Crystal	Symmetry	Case	Functional	Remark	Result
MnAl3Ge4	Amm2	(001) surface	ML-DFT-r2SCAN	-	surface energy σ 0.87 J m⁻²
InGa₇Se₂₀	Cm, monoclinic	indium antisite on the selenium site	ML-r2SCAN+rVV10 with HSE06 band edges	further charges may be stable	E(0/-) - E_VBM 1.23 eV
Sr₂La₆Fe₃Ir₈Rh	Pmm2, orthorhombic	-	ML-DFT-r2SCAN	-	estimated electronic band gap 0.00 eV
RbP4N7	Pnma	-	ML-r2SCAN and HSE06	-	total (electronic + ionic) dielectric constant 8.1
Y2PdSn	Amm2	-	ML-DFT-r2SCAN	-	estimated electronic band gap 0.00 eV
KCa3Mg3C4O14	P4/mmm	-	ML-DFT-r2SCAN	-	formation energy -2.39 eV atom⁻¹
junction between In₀.₃₁₂₅Ga₀.₆₈₇₅As₀.₁₈₇₅Sb₀.₈₁₂₅ and Al₀.₃₇₅In₀.₆₂₅P₀.₃₇₅Sb₀.₆₂₅, strained to InAs (001)	-	-	ML-HSE06 + SOC	this method failed a lab check	band offset VBM(In₀.₃₁₂₅Ga₀.₆₈₇₅As₀.₁₈₇₅Sb₀.₈₁₂₅) − VBM(Al₀.₃₇₅In₀.₆₂₅P₀.₃₇₅Sb₀.₆₂₅) 0.35 eV
Nb₈Cr₈InAu₇	P4/nmm, tetragonal	-	ML-DFT-r2SCAN	-	estimated electronic band gap 0.00 eV
SrRh₂Zn₅(0001) surface	R3m, rhombohedral	-	ML-DFT-r2SCAN	-	surface energy σ 0.97 J m⁻²
junction between Si and Si₀.₇₈₁₂₅Ge₀.₁₅₆₂₅Sn₀.₀₆₂₅, strained to Si₀.₇₅Ge₀.₂₅ (001)	-	-	ML-HSE06 + SOC	this method failed a lab check	band offset VBM(Si) − VBM(Si₀.₇₈₁₂₅Ge₀.₁₅₆₂₅Sn₀.₀₆₂₅) -0.29 eV
La₄Sc₂Al₃Ga	P1, triclinic	-	ML-DFT-r2SCAN	-	ωp 1.61 eV
RuAl(110) coating on ζ-Fe2N-structured W₂C(101)	-	-	ML-r2SCAN+rVV10	this method failed a lab check	interfacial work of separation 4.19 J m⁻²
Zn₃Pb/amorphous HfO₂ gate stack	-	-	ML-DFT-r2SCAN	a learned potential made the glass; this method failed a lab check	effective workfunction Φ_eff 3.95 eV
NbSi₆Se₈(100) surface	P1, triclinic	-	ML-RPBE	-	carbon adsorption energy calculated with the RPBE functional 3.48 eV
YB₁₂(111)/SrCaSi(001) interface	-	-	ML-r2SCAN+rVV10	this method failed a lab check	interfacial work of separation 2.43 J m⁻²
NaOH	P21/m	-	ML-DFT-r2SCAN	without LO-TO splitting	highest phonon wavenumber at q = 0 (without LO–TO splitting) 3775 cm^-1
Sr₂P₂Se₆	I4̄3d, cubic	at T = 300 K	ML-r2SCAN+rVV10	-	κL (isotopically pure) 0.68 W/(m·K)
a-Hf₀.₉₁Nb₀.₀₉O₂.₀₄₅	-	-	ML-r2SCAN+rVV10	a learned potential made the glass	energy of formation -3.65 eV atom⁻¹
Nb₅S₄(100) surface	I4/m, tetragonal	-	an ML model of the study of adsorption in HSE06+D4 (starting from r2SCAN's structures)	-	ΔE_ads(OH) at the HSE06-D4 level -1.14 eV
Sr₂MgTi₂O₇	P4̄2₁m, tetragonal	chlorine replacing oxygen	ML-r2SCAN with HSE06 band edges	further charges may be stable	E(0/-) - E_VBM 4.84 eV
La₃CuGeS₇	P6₃, hexagonal	calcium replacing lanthanum	ML-r2SCAN with HSE06 band edges	further charges may be stable	E(0/-) - E_VBM 0.43 eV
a-Ge₂₈Se₄₄Si₂₈	-	-	an ML model of a learned potential	-	density (d) 3.84 g/cm³
TaDy3S8	P-62m	-	ML-r2SCAN+rVV10	-	formation energy -1.77 eV atom⁻¹
Zr(0001) coating on Al₂O₃(011̄2) (corundum type)	-	-	ML-r2SCAN+rVV10 with HSE06 band edges	-	Schottky barrier height for electrons 3.32 eV
Ca₃Mg₂Si₄O₁₄	C2/c, monoclinic	-	ML-DFT-r2SCAN	-	effective mass of holes 8.0 m_e
PtIr₂	Fm3̄m, cubic	neutral platinum vacancy, Pt-rich chemical potentials	ML-DFT-r2SCAN	-	ΔEf 1.46 eV
junction between InAlAs (In content 31.25%) and InAsP (P content 75%), strained to GaSb (001)	-	-	ML-HSE06 + SOC	this method failed a lab check	band offset CBM(InAs₀.₂₅P₀.₇₅) − CBM(In₀.₃₁₂₅Al₀.₆₈₇₅As) -0.51 eV
NiAl(110)–1L-GaSe interface	-	-	ML-r2SCAN+rVV10	-	unrelaxed separation energy per unit area 0.32 J m⁻²
Au(110)–1L-GaSe interface	-	-	ML-r2SCAN+rVV10	-	unrelaxed separation energy per unit area 0.59 J m⁻²
Ti₃Cu/amorphous SiO₂ gate stack	-	-	ML-DFT-r2SCAN	a learned potential made the glass	unrelaxed interfacial separation energy per unit area 2.71 J m⁻²
amorphous Al71Ta29 oxide	-	-	ML-r2SCAN+rVV10	a learned potential made the glass	energy of formation -3.15 eV atom⁻¹
CsAsSeS₅	Pmn2₁, orthorhombic	-	ML-r2SCAN+rVV10	-	modulus of rigidity (G) 5.7 GPa